Surrogate-model predictions

Calculations on Sr3SnO(100) [Pm-3m] covered by BaNbO3(100) [Pm-3m] with estimated r²SCAN+rVV10 yield a work of separation per unit area of 1.3 J m-2.
Calculations on Cmcm Pd3S(001) on Pm-3m MgAg(110) with estimated r²SCAN+rVV10 yield a work of separation per unit area of 2.48 J m-2.